Q: What does ML-r2SCAN+rVV10 give for amorphous Ge47Sb22S31 (remark: a learned potential made the glass)?
A: The E-modulus is 42.9 GPa.

Task: estimate the ML-r2SCAN+rVV10 result for amorphous Ti70Sr20Si10 oxide (remark: a learned potential made the glass).
Answer: E-modulus 95 GPa

Q: What does ML-r2SCAN give for W0.77Al0.04Si0.19 glass (remark: a learned potential made the glass; the modulus is about 15% above a fully relaxed glass's)?
A: The E-modulus is 231 GPa.

Task: estimate the ML-r2SCAN+rVV10 result for amorphous Sn12S88 (remark: a learned potential made the glass).
Answer: E-modulus 13.0 GPa

Q: What does ML-r2SCAN+rVV10 give for N0.11Te0.47S0.42 glass (remark: a learned potential made the glass)?
A: The E-modulus is 18.2 GPa.

Q: What does ML-r2SCAN+rVV10 give for Si0.38C0.56O0.06 glass (2.133 g/cc) (remark: a learned potential made the glass)?
A: The E-modulus is 147 GPa.

Task: estimate the ML-r2SCAN+rVV10 result for Ni0.13B0.32N0.09H0.46 glass (1.856 g/cc) (remark: a learned potential made the glass).
Answer: E-modulus 105 GPa

Q: What does ML-r2SCAN+rVV10 give for Ge0.67Se0.33 glass (remark: a learned potential made the glass)?
A: The E-modulus is 50.1 GPa.